Estimated by a model fitted to DFT

At the ML-estimated HSE06 level, the beryllium–strontium complex (BeGa–SrGa) in beta-Ga2O3 shows a pairing energy (> 0 is attractive) for (Be_Ga–Sr_Ga)^2- formed from Be_Ga^- + Sr_Ga^- of -0.03 eV. At the ML-HSE06 level, the silicon–vacancy complex (SiC–VC) in 4H-SiC shows a pairing energy (> 0 is attractive) for (Si_C–V_C)^- formed from Si_C^0 + V_C^- of 1.37 eV. According to estimated HSE06, the calcium–chlorine complex (CaGa–ClN) in GaN has a pairing energy (> 0 is attractive) for (Ca_Ga–Cl_N)^+ formed from Ca_Ga^- + Cl_N^2+ of 1.3 eV. At the estimated HSE06 level, the tungsten–lithium complex (W_B–Li_i) in h-BN shows a pairing energy (> 0 is attractive) for Fermi level at the conduction band minimum of 2.09 eV. According to ML-predicted HSE06, the boron–oxygen complex (B_Hf–O_i) in HfO2 in No. 29 has a pairing energy (> 0 is attractive) for (B_Hf–O_i)^+ formed from B_Hf^0 + O_i^+ of 2 eV. According to surrogate HSE06, Sb on Si's site next to a vacancy of Si in alpha-quartz SiO2 in P3221 has a pairing energy (> 0 is attractive) for (Sb_Si–V_Si)^5- formed from Sb_Si^- + V_Si^4- of -0.43 eV. According to ML-HSE06, Te on Se's site next to interstitial F in zinc-blende ZnSe in F-43m has a pairing energy (> 0 is attractive) for (Te_Se–F_i)^+ formed from Te_Se^0 + F_i^+ of 0.8 eV. According to estimated HSE06, the fluorine–lithium complex (F_O–Li_i) in hexagonal La2O3 in No. 164 has a pairing energy (> 0 is attractive) for neutral defects of 0.45 eV. At the estimated HSE06 level, Cu on Zr's site next to Ti on Zr's site in HfZrO4 in Pc (an ordered alloy) shows a pairing energy (> 0 is attractive) for (Cu_Zr–Ti_Zr)^2- formed from Cu_Zr^2- + Ti_Zr^0 of 0.31 eV. At the ML-HSE06 level, As on O's site next to P on Mg's site in MgO in Fm-3m shows a pairing energy (> 0 is attractive) for Fermi level at the conduction band minimum of 1.49 eV. According to ML-predicted HSE06, the phosphorus–cobalt complex (P_As–Co_i) in GaAs has a pairing energy (> 0 is attractive) for (P_As–Co_i)^+ formed from P_As^0 + Co_i^+ of 0.05 eV. At the ML-HSE06 level, the tantalum–tungsten complex (TaZr–WZr) in monoclinic ZrO2 shows a pairing energy (> 0 is attractive) for (Ta_Zr–W_Zr)^2- formed from Ta_Zr^0 + W_Zr^- + e⁻ of 0.15 eV. According to ML-HSE06, the gold–chlorine complex (Au_Si–Cl_i) in Si has a pairing energy (> 0 is attractive) for (Au_Si–Cl_i)^- formed from Au_Si^- + Cl_i^0 of 1.43 eV. According to estimated HSE06, the iron–oxygen complex (Fe_Al–O_i) in AlAs has a pairing energy (> 0 is attractive) for (Fe_Al–O_i)^- formed from Fe_Al^- + O_i^0 of 0.19 eV. According to surrogate HSE06, the tungsten–zirconium complex (WGa–ZrZn) in InGaZnO4 in No. 10 (ordered alloy) has a pairing energy (> 0 is attractive) for neutral defects of -0.27 eV. At the ML-HSE06 level, the nitrogen–beryllium complex (N_Ge–Be_i) in Ge shows a pairing energy (> 0 is attractive) for (N_Ge–Be_i)^- formed from N_Ge^- + Be_i^0 of 1.87 eV. According to estimated HSE06, the tellurium–titanium complex (TeN–TiSi) in β-Si3N4 in No. 176 has a pairing energy (> 0 is attractive) for (Te_N–Ti_Si)^2+ formed from Te_N^2+ + Ti_Si^0 of 0.9 eV. According to surrogate HSE06, the calcium–lutetium complex (CaBe–LuBe) in bromellite (BeO) has a pairing energy (> 0 is attractive) for (Ca_Be–Lu_Be)^3- formed from Ca_Be^2- + Lu_Be^- of 1.1 eV. At the ML-predicted HSE06 level, the silicon–tin complex (SiW–SnW) in tungstenite (WS2) in No. 194 shows a pairing energy (> 0 is attractive) for (Si_W–Sn_W)^0 formed from Si_W^0 + Sn_W^0 of 0.19 eV. According to surrogate HSE06, the silicon–chromium complex (Si_Sr–Cr_i) in tetragonal SrTiO3 has a pairing energy (> 0 is attractive) for (Si_Sr–Cr_i)^3+ formed from Si_Sr^2+ + Cr_i^+ of 0.62 eV. At the ML-predicted HSE06 level, the iron–lithium complex (FeAl–LiAl) in AlN shows a pairing energy (> 0 is attractive) for (Fe_Al–Li_Al)^2- formed from Fe_Al^0 + Li_Al^2- of 0.23 eV. At the surrogate HSE06 level, C on F's site next to a vacancy of Ca in CaF2 in Fm-3m shows a pairing energy (> 0 is attractive) for (C_F–V_Ca)^3- formed from C_F^- + V_Ca^2- of -0.69 eV. At the estimated HSE06 level, the hafnium–scandium complex (HfIn–ScIn) in bixbyite In2O3 shows a pairing energy (> 0 is attractive) for (Hf_In–Sc_In)^+ formed from Hf_In^+ + Sc_In^0 of 0.08 eV. At the ML-HSE06 level, the silver–vacancy complex (AgAl–VAl) in α-Al2O3 in No. 167 shows a pairing energy (> 0 is attractive) for (Ag_Al–V_Al)^+ formed from Ag_Al^0 + V_Al^+ of 1.19 eV.